{"formula": "cubic TiTa2Rh", "sg": "F-43m, cubic", "xc": "ML-r2SCAN", "plasma frequency [eV]": 4.74}
{"formula": "monolayer MoTe2 on In(101)", "xc": "ML-r2SCAN+rVV10", "unrelaxed work of separation [J/m²]": 0.45}
{"formula": "cubic NaLaTe2", "sg": "Fd-3m, cubic", "case": "(100) face", "xc": "ML-r2SCAN", "adsorption energy of OOH by r2SCAN [eV]": 3.50}
{"formula": "tetragonal YSi2", "sg": "I4/mmm, tetragonal", "case": "(001) face", "xc": "ML-PBEsol", "surface energy [J/m2]": 0.97}
{"formula": "In0.3125Ga0.6875As0.6875Sb0.3125/AlGaSb (Al content 43.75%) (substrate: In0.875Ga0.125As0.1875P0.8125(110))", "xc": "ML-HSE06+SOC", "remark": "this method failed a lab check", "hole barrier from the first layer into the second [eV]": -0.36}
{"formula": "Li2MgGeS4", "sg": "C2", "xc": "ML-r2SCAN", "mean lattice thermal conductivity with one isotope of each element at 300 K by the Boltzmann equation in r2SCAN [W/(m K)]": 6.0}
{"formula": "Mg2SnGe2", "sg": "P4/mbm", "xc": "ML-r2SCAN", "phonon-limited resistivity at 300 K [μΩ cm]": 28.7}
{"formula": "Sr3P4(110) [Fdd2] deposited on ZnP2(001) [P4_32_12]", "xc": "ML-r2SCAN+rVV10 with HSE06 band edges", "valence offset (film less substrate) [eV]": 0.36}
{"formula": "CsAgO(100) [I4/m] deposited on AlAs(110) [F-43m]", "xc": "ML-r2SCAN+rVV10 with HSE06 band edges", "valence offset (film less substrate) [eV]": 0.41}
{"formula": "LaGaO3", "sg": "Pnma", "case": "neutral O vacancy, O-rich", "xc": "ML-r2SCAN", "defect formation energy [eV]": 5.67}
{"formula": "amorphous Ga55La45 oxide", "xc": "ML-r2SCAN with HSE06's shift", "remark": "a learned potential made the glass; this method failed a lab check", "predicted Tauc gap [eV]": 4.60}
{"formula": "orthorhombic Ca2Zn5Cu3Ag3Pd", "sg": "Fmmm, orthorhombic", "xc": "ML-r2SCAN", "plasma frequency [eV]": 5.70}
{"formula": "film of ZrB2(10-11) [P6/mmm] on Ca4P2O(001) [I4/mmm]", "xc": "ML-r2SCAN+rVV10", "remark": "this method failed a lab check", "work of separation [J/m²]": 1.27}
{"formula": "triclinic SrCa7Mn5Ti3O23", "sg": "P1, triclinic", "xc": "ML-HSE06", "predicted band gap [eV]": 0.18}
{"formula": "Y3Ge2Rh", "sg": "P4/mmm", "xc": "ML-r2SCAN", "plasma frequency [eV]": 3.66}
{"formula": "Cu2PdPtIn", "sg": "R3m", "case": "(0001) surface", "xc": "ML-RPBE", "adsorption energy of H by RPBE [eV]": -0.17}
{"formula": "TaC(001) covered by Ce(001)", "xc": "ML-r2SCAN+rVV10", "remark": "this method failed a lab check", "work of separation [J/m²]": 2.64}
{"formula": "tetragonal RbSmW2O8", "sg": "P4/nnc, tetragonal", "xc": "ML-r2SCAN", "shear modulus [GPa]": 37.2}
{"formula": "amorphous iron-boron-phosphorus (85 at.% Fe, 5 at.% B and 10 at.% P)", "xc": "ML-r2SCAN", "remark": "a learned potential made the glass", "formation energy [eV/atom]": 0.00}
{"formula": "triclinic CaY15In15SiO48", "sg": "P1, triclinic", "case": "(001) face", "xc": "ML-r2SCAN", "surface energy [J/m2]": 1.22}
{"formula": "orthorhombic ScSbO3", "sg": "Pna2_1, orthorhombic", "case": "(100) face", "xc": "ML-r2SCAN", "ionization energy [eV]": 5.77}
{"formula": "LaDyO3", "sg": "Pnma", "xc": "ML-r2SCAN", "energy of formation [eV/atom]": -3.79}
{"formula": "non-crystalline germanium-silicon-tellurium (42 at.% Ge, 25 at.% Si and 33 at.% Te)", "xc": "ML-r2SCAN+D3", "remark": "a learned potential made the glass", "predicted gap without tail states [eV]": 1.15}
{"formula": "orthorhombic Ag2SiSe2S", "sg": "Cmc2_1, orthorhombic", "xc": "ML-r2SCANh", "energy of formation [eV/atom]": -0.40}
{"formula": "tetragonal Y7IrV8O32", "sg": "I-4, tetragonal", "case": "(110) face, from the bulk band edges", "xc": "ML-HSE06", "ionization energy [eV]": 6.55}
{"formula": "PbTi3O7", "sg": "Cm", "xc": "ML-HSE06", "remark": "without LO-TO splitting", "top optical phonon [cm-1]": 848}
{"formula": "triclinic Ba2Cu2F7", "sg": "P-1, triclinic", "case": "(-113) face", "xc": "ML-r2SCAN", "surface energy [J/m2]": 0.32}
{"formula": "cubic LiMgPAl", "sg": "F-43m, cubic", "xc": "ML-r2SCAN", "phonon-limited resistivity at 300 K [μΩ cm]": 20.1}
{"formula": "tetragonal LiAlSiS4", "sg": "P-42c, tetragonal", "xc": "ML-r2SCAN", "shear modulus [GPa]": 17.3}
{"formula": "monoclinic C4H12N2O8SeNp", "sg": "C2/m, monoclinic", "xc": "ML-r2SCAN+rVV10", "hole mass [m_e]": 15.4}
{"formula": "film of Se(10-10) [P3_121] on KBiS2(10-11) [R-3m]", "xc": "ML-r2SCAN+rVV10", "remark": "this method failed a lab check", "work of separation [J/m²]": 0.28}
{"formula": "CoAl2Si", "sg": "P21/c", "xc": "ML-r2SCAN", "bulk modulus [GPa]": 139}